However they are worded, all statements below give machine-learned estimates of the named method's results, not calculations or measurements. Some random noise has been added.

The predicted relaxed adhesion energy (work per area to split the interface, minimized over which surface keeps the impurity) for Ta(110) in contact with GaN(10-10) (wurtzite structure) across an interface containing O at 1/2 monolayer coverage (remark: this method failed its lab check), using surrogate r2SCAN+rVV10, is 1.7 J/m2.
The surrogate HSE06 number for the neutral-state binding energy of In at a site normally held by B and a vacant As site side by side in BAs is 3.6 eV.
With the surrogate r2SCAN functional, the segregation energy for Pt3Sn (relaxed from COD 1523555) on Si(001) with Zn substituting for Si at the interface (remark: an idealized interface) works out to about -1.7 eV.
With exchange and correlation described by surrogate r2SCAN, the minimum segregation energy (interface minus semiconductor interior, at the most favourable site) for Sn at a site normally held by Si placed at the Ni3Sb-on-Si(001) interface (remark: an idealized interface) is -0.2 eV.
The interfacial segregation energy (energy at the preferred interface site, taking the semiconductor interior as zero) for the P-on-Ge substitution at the plane of contact between amorphous Al2Si2O7 and Ge(001) (remark: an idealized interface; a learned potential made the glass), according to surrogate r2SCAN, is -1.1 eV.
For the binding energy for Ru on the Si sublattice as a nearest neighbour of La substituting for Si in SiGe, ordered as zinc blende (the real alloy is random) (remark: all defects neutral), the surrogate HSE06 value is 1.5 eV.
The surrogate r2SCAN functional places the relaxed interfacial work of separation for the AgMg(110)-on-LaScO3(100) (orthorhombic perovskite structure) interface carrying an amount of N equivalent to 1/3 ML (remark: not checked against measurements) at about 1.2 J/m2.
In this work, the segregation energy per dopant atom for Al on the Si sublattice where Hf (hcp) meets Si(110) (remark: an idealized interface) at the surrogate r2SCAN level is about -1.7 eV.
